compound & space group & theory & hole effective mass [m0] \\
\hline
triclinic Ra$_{2}$Ca$_{3}$Nb$_{10}$O$_{30}$ & No. 2 & ML-r2SCAN meta-GGA & 6 \\
triclinic Ba$_{2}$SiO$_{4}$ & No. 2 & ML-r2SCAN meta-GGA & 8 \\